Machine-learning estimates, not calculations

rhombohedral TlBiTe₂ (0001) with a hexagonal NbSe₂ (0001) overlayer by ML-r2SCAN+rVV10 (remark: this method failed a lab check: work of separation) → work of separation 0.4 J/m²
cubic Ir (100) with a TiSi₂ (111) (Fddd) overlayer by ML-r2SCAN+rVV10 → work of separation 5.1 J/m²
Im-3m Cr(100) on F-43m GaAs(100) by ML-r2SCAN+rVV10 (remark: this method failed a lab check: work of separation) → work of separation 2.2 J/m²
rhombohedral CuRhO₂ (112̄0) with a cubic HoAs (100) overlayer by ML-r2SCAN+rVV10 (remark: this method failed a lab check: work of separation) → work of separation 2.1 J/m²
C2/c Nb2O5(100) on P3121 GeO2(10-10) by ML-r2SCAN+rVV10 → work of separation 2.7 J/m²
orthorhombic InS (010) with a tetragonal CaHBr (001) overlayer by ML-r2SCAN+rVV10 → work of separation 0.3 J/m²
R-3c TeO3(01-12) on R-3c RhF3(01-12) by ML-r2SCAN+rVV10 → work of separation 2.7 J/m²
TiO₂ (100) (P4₂/mnm) with an orthorhombic W₂C (111) overlayer by ML-r2SCAN+rVV10 (remark: this method failed a lab check: work of separation) → work of separation 1.9 J/m²
Fm-3m Ca(110) on Fd-3m Si(111) by ML-r2SCAN+rVV10 (remark: this method failed a lab check: work of separation) → work of separation 2.6 J/m²
rhombohedral BaGeF₆ (101̄0) with a cubic Pt (111) overlayer by ML-r2SCAN+rVV10 (remark: this method failed a lab check: work of separation) → work of separation 0.3 J/m²
hexagonal Ti₅Si₃ (101̄0) with an orthorhombic PtGe₂ (110) overlayer by ML-r2SCAN+rVV10 → work of separation 3.3 J/m²
hexagonal MoN (101̄0) with an orthorhombic SrRuO₃ (010) overlayer by ML-r2SCAN+rVV10 → work of separation 3.6 J/m²
tetragonal GeO₂ (110) with a tetragonal ZnSiAs₂ (101) overlayer by ML-r2SCAN+rVV10 → work of separation 0.6 J/m²
cubic TbAs (100) with a cubic Na (110) overlayer by ML-r2SCAN+rVV10 → work of separation 0.9 J/m²
Im-3m V(110) on Pbam Bi2Al4O9(100) by ML-r2SCAN+rVV10 (remark: this method failed a lab check: work of separation) → work of separation 0.5 J/m²
orthorhombic PbBi₂S₄ (001) with a hexagonal MoS₂ (0001) overlayer by ML-r2SCAN+rVV10 → work of separation 0.3 J/m²